Output of a DFT surrogate for known or invented materials (not simulated directly).

## Hg1 Te2 Zn1 (P-4m2), antisite mercury on the tellurium sublattice (Hg_Te)
ML-DFT-HSE06 results
remark: further charges may be stable
ε(+/0) − E_v: 0.59 eV

## melt-quenched amorphous 62.6ZrO2·23.6TiO2·11.3HfO2·2.6Li2O
ML-DFT-r2SCAN results
remark: a learned potential made the glass
static dielectric constant: 23.9

## Fe3Ti on amorphous HfO2
ML-DFT-r2SCAN results
remark: a learned potential made the glass
W_sep (unrelaxed): 3.20 J/m^2

## Ge5 Mn24 Th1 (I41/amd)
ML-DFT-r2SCAN results
electron-phonon resistivity at 300 K: 157 μΩ cm

## (114) Ca3 Ge3 In2 surface (Pnma)
ML-DFT-r2SCAN results
work function φ: 3.59 eV

## monolayer MoSSe (Se side down) in contact with Nb(110)
ML-r2SCAN+rVV10 with HSE06 band edges results
remark: this method failed a lab check
Φ_Bn: 0.88 eV

## Au1 Mn2 Pt8 (C2/m)
ML-DFT-r2SCAN results
ω_p: 2.82 eV

## melt-quenched amorphous 64.9HfO2·32.4Y2O3·2.7Nb2O5
ML-DFT-r2SCAN results
remark: a learned potential made the glass
static dielectric constant: 19.8

## Bi1 Ge1 Rb1 S3 (P21/m)
ML-r2SCAN+rVV10 results
effective hole mass: 1.50 m_0

## SiGe(110) (F-43m)/SnO2(110) (P42/mnm) junction, lattice match 2
ML-r2SCAN+rVV10 results
remark: this method failed a lab check
work of separation per unit area: 1.96 J/m^2

## Ag1 F2 O1 Y1 (Cmcm), at a temperature of 300 K
ML-DFT-r2SCAN results
isotopically pure κ_ph: 3.9 W m⁻¹ K⁻¹

## MoPt2Si3/AlGaSb2(001) Schottky contact
ML-DFT-r2SCAN results
interface energy E_int: 0.49 J/m^2